Throughout this document, values are a machine-learned model's estimates of what the named functional would produce, not calculations or measurements. Some random noise has been added.

[estimated r²SCAN+rVV10] The work of separation for the W (110)/Sr-terminated cubic perovskite-type SrVO₃ (001) interface with a sheet density of 1.3e15 boron atoms per cm² (remark: this method has passed no lab check, and failed one on pairs that react) is 1.4 J m-2.
Result for an overlayer of Co (0001) on fluorite-type CaF₂ (111) with 3.9 atoms of manganese per square nanometre at the buried interface (remark: this method failed a lab check: a work of adhesion's change between two substrates), estimated r²SCAN+rVV10 level, work of adhesion (energy per area to part the interface into relaxed surfaces, leaving the impurity where the energy is lower): about 0.7 J m-2.
Entry for the Ga-Co pair (Ga_Si–Co_i) in zincblende SiGe (an ordered alloy): estimated DFT-HSE06 complex binding energy for neutral defects (> 0 is attractive) = 1.0 eV.
Going by estimated r²SCAN+rVV10, the work of separation for the Sn (100)/Ti-terminated Mn5Si3-type Ti₅Si₃ (0001) interface with fluorine at a coverage of 1.19 ML (remark: this method has passed no lab check, and failed one on pairs that react) should be about 0.3 J m-2.
